According to ML-r2SCAN+rVV10, monoclinic La3Bi5O8I8 in Cc, No. 9 has a predicted Eg of 2.4 eV. According to ML-r2SCAN, Li2RaZrF8 in I-4 has a hole effective mass of 17 mₑ. At the ML-r2SCAN+rVV10 level, triclinic C11Ag9As5O6 in P-1, No. 2 shows a hole effective mass of 1.2 mₑ. At the ML-PBEsol level, rhombohedral Y8ThScNb7C17 in R3m, No. 160 shows a predicted Eg of 0.0 eV.